Estimated by a model fitted to DFT

Task: estimate the ML-r2SCAN result for the C_Co–V_Co complex in CoSi2 (Fm-3m) (fluorite-type).
Answer: activation energy for migration 2.76 eV

Q: What does estimated HSE06 give for Li_Zn–V_Zn pair in charge state -3 in ZnS (zinc-blende)?
A: The hopping barrier for long-range diffusion is 1.19 eV.

Task: estimate the ML-r2SCAN result for Hf_i with charge +2 in Sc2O3 (bixbyite).
Answer: rate-limiting migration barrier 2.28 eV

Task: estimate the surrogate r2SCAN result for the interstitial Co atom in the +3 charge state in GeO2 (α-quartz).
Answer: kinetic barrier to long-range diffusion 0.45 eV

Task: estimate the ML-predicted HSE06 result for vacancy-assisted I on Si sites (with V_Si), q = +2 in silicon.
Answer: migration barrier 2.11 eV

Task: estimate the ML-estimated r2SCAN result for interstitial F, q = +1 in SiC (F-43m) (3C).
Answer: rate-limiting migration barrier 2.24 eV

Q: What does surrogate r2SCAN give for the Sc_Mo–V_Mo complex in Mo (Im-3m) (bcc)?
A: The energy barrier for diffusion (excluding formation) is 1.52 eV.

Q: What does ML-estimated HSE06 give for the -3 state of vacancy-mediated Mn_Al (V_Al partner) in Al2O3 (R-3c) (corundum)?
A: The migration barrier is 2.59 eV.

Task: estimate the ML-estimated r2SCAN result for the Li_Ga-V_Ga pair in the +1 charge state in zinc-blende GaSb.
Answer: rate-limiting migration barrier 1.3 eV

Q: What does ML-predicted r2SCAN give for interstitial P, q = +1 in HfO2 (polar orthorhombic)?
A: The migration energy is 1.04 eV.

Q: What does ML-r2SCAN give for interstitially diffusing As in the -1 charge state in SnO (tetragonal)?
A: The migration energy is 0.94 eV.

Task: estimate the ML-estimated HSE06 result for the +2 state of Hf atom at an interstitial site in InGaAs2 (P-4m2) (ordered zinc-blende).
Answer: long-range migration barrier 1.23 eV